A machine-learned model estimated all of the following values to approximate the stated functional; they are not calculations or measurements. Some random noise has been added.

The ML-predicted r2SCAN data give the relaxed separation work for Sn(100) in contact with Ti-ended Ti5Si3(0001) (Mn5Si3 type) across an interface containing 9.8 atoms/nm² of boron (remark: not checked against measurements) as about 1.3 J/m2.
ML-predicted r2SCAN | the Er3Si5 (AlB2 type with ordered vacancies)/Ge(100) heterointerface hosting sodium at an interstitial site (remark: an idealized interface) | segregation energy (energy change on moving the dopant from inside the semiconductor to its most stable interface site) | about -0.94 eV
For cobalt at an interstitial site trapped by the dopant-decorated vacancy Zn4V in Ge (remark: all defects neutral), the interstitial trapping energy expected from ML-predicted HSE06 is 1.27 eV.
ML-predicted HSE06 binding energy of the complex (> 0 is attractive) for neutral defects for the palladium interstitial next to a nickel-on-silicon substitution in zinc-blende GeSi (F4̄3m, chemically ordered alloy): about 1.7 eV.
Turning to a single Sn4V defect in α-Ge with an extra copper atom between lattice sites attached (remark: all defects neutral), the ML-predicted HSE06 incremental interstitial binding energy amounts to 1.46 eV.
